Approximate values: calculated results with some random noise added.

For diffusion of interstitial F in rhombohedral LiTaO₃ (charge state +1) (remark: The r2SCAN search in 80 sites also met a path whose top is at only about 2.2 eV; At the highest saddle the closed shell isn't the lowest electronic state), approximate HSE06 gives the migration barrier (in all three dimensions) as about 3.31 eV.
The approximate r2SCAN prediction for the lowest energy found relative to the nearest pair (charge 0, 4.47 Å apart) of a Si atom occupying a Ga lattice site neighboring a Ca atom occupying a Ga lattice site in beta-Ga₂O₃ (#12) is 0.56 eV.
The approximate r2SCAN prediction for the binding energy (positive if they attract) (Sr_Hf(-2) + H_i(-1) → Sr_Hf–H_i(-3)) of the H interstitial neighboring a Sr atom occupying a Hf lattice site in polar orthorhombic HfO₂ (#29) is 0.85 eV.
The electron barrier from the first layer into the second for the Si₀.₈₇₅Sn₀.₁₂₅/Si₀.₇₁₈₇₅Ge₀.₂₈₁₂₅ interface on Si(001), according to approximate HSE06 + spin-orbit coupling, is about 0.1 eV.
For reference, the approximate HSE06 binding energy (positive if they attract) (between neutral defects) for a Mg atom occupying a Ga lattice site neighboring an In atom occupying a Ga lattice site in wurtzite GaN (remark: a level of In_Ga–Mg_Ga(0) may be missing) is about -0.27 eV.
Evaluating the segregation energy (from the interior of Ge) for phosphorus substituted for germanium or silicon at the interface of Ge grown on Si(111) (1.95 x 10^14 cm^-2) with approximate r2SCAN gives about -0.3 eV.
For a system consisting of As for Ge in the film (site 8, with 6 Ti and 1 Ge as neighbours) at a contact of amorphous Ti0.50(Si,Ge)0.50 on Si0.5Ge0.5, sample 9, the approximate r²SCAN (VASP, relaxed) segregation energy from the bulk is about -1.3 eV.
Approximate r²SCAN (VASP, relaxed) predicts the shift of the electron barrier for the antimony dopant replacing germanium at site 5 of atomic plane 4 (coordinated by 3 Ge and 1 Si) at the interface between Si₀.₅Ge₀.₅ and amorphous Ti₀.₅₀(Si,Ge)0.50, wide sample 6 to be -0.49 eV.
Result for diffusion of interstitial Cu in zinc-blende ZnTe (charge state +1), approximate HSE06 level, migration barrier (in all three dimensions): 0.12 eV.
